| compound | space group | method | average electron effective mass [m_e] |
|---|---|---|---|
| Tl₂BiTe₂S₇ | No. 15 | ML-r²SCAN+rVV10 | 0.55 |
| KGd₂Ag₃Te₅ (potassium gadolinium silver telluride) | No. 63 | ML-r²SCAN+rVV10 | 0.99 |
| Rb2SrPbCl6 | P21/c | ML-r²SCAN+rVV10 | 1.13 |
| Cu5FeF12 | C2/m | ML-r²SCAN+U | 5.0 |
| Na₃Sr₂PaO₆ (sodium strontium protactinium oxide) | No. 12 | ML-DFT (r2SCAN) | 28 |
| LiSbNpSe₄ | No. 149 | ML-r²SCAN+rVV10 | 10.4 |
| K2YF5 | P-1 | ML-DFT (r2SCAN) | 0.62 |
| Sr₁₆V₇MoO₃₂ (strontium vanadium molybdenum oxide) | No. 2 | ML-r²SCAN+U | 2.27 |
| ScAlCl₃F₃ | No. 123 | ML-r²SCAN+rVV10 | 2.75 |
| Na₂OsF₇ (sodium osmium fluoride) | No. 2 | ML-DFT (r2SCAN) | 26.5 |
| KNaCdGeS₄ | No. 82 | ML-r²SCAN+rVV10 | 0.34 |
| BaSrCaNiSi₂O₈ | No. 156 | ML-DFT (r2SCAN) | 10.4 |
| Rb₃LaV₂O₈ (rubidium lanthanum vanadium oxide) | No. 164 | ML-r²SCAN+rVV10 | 1.81 |
| Y2ThO4ClF | P-3m1 | ML-r²SCAN+rVV10 | 1.45 |
| Ba₃YInO₆ (barium yttrium indium oxide) | No. 167 | ML-r²SCAN+rVV10 | 0.47 |
| Rb₃RuH₇ (rubidium ruthenium hydride) | No. 42 | ML-DFT (r2SCAN) | 0.84 |